{"compound": "Bi2O3F", "space_group": "Pn-3m", "method": "ML-r²SCAN+U+rVV10", "plasma frequency ωp [eV]": 1.9}
{"compound": "Ca22Mg2ZnGe14", "space_group": "R3", "method": "ML-r²SCAN", "plasma frequency ωp [eV]": 0.9}
{"compound": "Sc4Mo12N21", "space_group": "Cm", "method": "ML-r²SCAN", "plasma frequency ωp [eV]": 1.2}
{"compound": "Sc3RhZn2", "space_group": "Cmmm", "method": "ML-r²SCAN", "plasma frequency ωp [eV]": 4.0}
{"compound": "SrCo2Ti2B", "space_group": "P4/mmm", "method": "ML-r²SCAN", "plasma frequency ωp [eV]": 2.7}
{"compound": "BaGe3", "space_group": "I4/mmm", "method": "ML-r²SCAN", "plasma frequency ωp [eV]": 4.5}
{"compound": "NiRhSn2", "space_group": "Pnnm", "method": "ML-r²SCAN", "plasma frequency ωp [eV]": 5.6}
{"compound": "Sr5Ge2Bi", "space_group": "I4/mcm", "method": "ML-r²SCAN", "plasma frequency ωp [eV]": 0.4}
{"compound": "Y3Se2S", "space_group": "Immm", "method": "ML-r²SCAN", "plasma frequency ωp [eV]": 5.2}
{"compound": "Ni3AuN", "space_group": "Cmmm", "method": "ML-r²SCAN", "plasma frequency ωp [eV]": 3.1}
{"compound": "AuMgPd4Ga2", "space_group": "R-3m", "method": "ML-r²SCAN", "plasma frequency ωp [eV]": 6.8}
{"compound": "Cs5Cu2Si11", "space_group": "Amm2", "method": "ML-r²SCAN", "plasma frequency ωp [eV]": 1.7}
{"compound": "YCu2Al2", "space_group": "I4/mmm", "method": "ML-r²SCAN", "plasma frequency ωp [eV]": 6.2}
{"compound": "SrCa3Al8", "space_group": "R3m", "method": "ML-r²SCAN", "plasma frequency ωp [eV]": 5.3}
{"compound": "Y3HgSe2", "space_group": "Immm", "method": "ML-r²SCAN", "plasma frequency ωp [eV]": 3.1}
{"compound": "Ti5HfNi6", "space_group": "Immm", "method": "ML-r²SCAN", "plasma frequency ωp [eV]": 3.3}